Surrogate-model predictions

Pm-3m YAg(111) on R-3m Bi2Te3(0001)
functional: ML-r²SCAN+rVV10
remark: this method failed a lab check: work of separation
interface separation energy: 2.31 J/m2

ZrIr3(111) grown on LaPb3(110)
functional: ML-r²SCAN+rVV10
interface separation energy: 2.75 J/m2